Surrogate-model predictions

formula, theory, remark, work of separation [J/m2]
Aea2 Si2CN4(100) on P4/nmm BaHBr(001), surrogate r²SCAN+rVV10, -, 0.6
tetragonal ZrH2 (101)/hexagonal Ti (10-11), surrogate r²SCAN+rVV10, -, 3.2
P6/mmm YCu5(0001) on P42/nmc ZrO2(001), surrogate r²SCAN+rVV10, this method failed a lab check: work of separation, 1.6
I4/mcm CoSn2(101) on Pm-3m HfRu(100), surrogate r²SCAN+rVV10, -, 3.5
rhombohedral NiS (11-20)/α-Ti3AlC2 (0001), surrogate r²SCAN+rVV10, -, 4.1
tetragonal MoO2 (001)/hcp Os (0001), surrogate r²SCAN+rVV10, -, 2.3
CsCl-type NdHg (110)/face-centered cubic Ag (111), surrogate r²SCAN+rVV10, -, 1.9
orthorhombic perovskite SrRuO3 (010)/cubic ScS (100), surrogate r²SCAN+rVV10, -, 3.1
tetragonal BAsO4 (100)/cubic KCl (100), surrogate r²SCAN+rVV10, -, 0.2
Pm-3n Nb3Sn(110) on Fddd Sc2Se3(001), surrogate r²SCAN+rVV10, this method failed a lab check: work of separation, 2.2
orthorhombic VB (010)/tetragonal Ta2Si (101), surrogate r²SCAN+rVV10, -, 5.2
tetragonal YSi2 (001)/rhombohedral TlBiS2 (01-12), surrogate r²SCAN+rVV10, this method failed a lab check: work of separation, 0.8